Estimates, from a fitted model

For each compound: ML-estimated elastic constant c12 [GPa]; ML-estimated polycrystalline bulk modulus [GPa]; ML-estimated volume per atom [Å³ per atom]; ML-estimated enthalpy of formation [eV/atom]; ML-estimated thermal conductivity [W/(m K)]
Ti3Ge: 84, 119, 16.3, -0.48, 13
La3Ge: 30.9, 41.8, 31, -0.56, 7.2
SrMg(CO3)2: 66, 83, 11.3, -2.4, 3.1
LaAl5Co: 52, 88, 18.4, -0.46, 32
AlBaClF6Mn: 43.1, 58, 14.7, -3.5, 1.4
SiMoO4: 98, 168, 10.4, -2.5, 10
CMo: 225, 351, 10.3, -0.19, 130
Mo3Sb6.8Te0.2: 78, 114, 22, -0.09, 4.7
Ti0.14V0.86: 119, 147, 14.3, -0.04, 18
PrNi2Se2C: 70, 97, 16.6, -0.73, 5.2
AgEu4: 14.8, 16.3, 41, -0.18, 2.4
Cr2.5Pt1.5: 121, 201, 13.8, -0.23, 13
CeCoAl: 38.5, 71, 18.8, -0.49, 4.7
Be0.72Cd0.28Se: 51, 77, 19.6, -0.8, 4.6
Sr0.75Ba0.25: 9.5, 11.3, 57, -0.02, 15
cubic V4Sn [Pm-3m, cubic]: 114, 158, 14.8, -0.14, 7.6
MnAlPd2: 125, 141, 14.6, -0.67, 40
Pt1.7Rh0.3: 239, 269, 14.9, 0.02, 49
NiVAl: 100, 155, 13.1, -0.39, 9
Zn0.75Sr0.25Se: 34.7, 48.9, 24, -1.2, 1.3
MgMnTe2: 31.2, 35.9, 31, -0.77, 3.0
TiMnF6: 8.6, 15.3, 14.3, -3.4, 2.2
Al2FeGe: 89, 121, 14.6, -0.25, 12
MnSn: 34.2, 62, 18.7, -0.09, 8
LaPd2B2O: 117, 158, 13.5, -1.2, 15
MoP0.4134Si1.6536: 112, 202, 14.0, -0.48, 23
LuNi5B2C2: 151, 202, 10.0, -0.33, 19
Rb2AgSbCl6: 19.4, 24.8, 30, -1.4, 0.46
LiCo0.6Ga0.4O2: 100, 148, 8.5, -2.0, 5.0
YNbSe4: 24.3, 53, 24, -1.3, 1.5
Ru2Cl3I6C: 10.0, 12.7, 33, -0.21, 1.0
Ta0.8W0.2: 168, 215, 17.6, -0.04, 46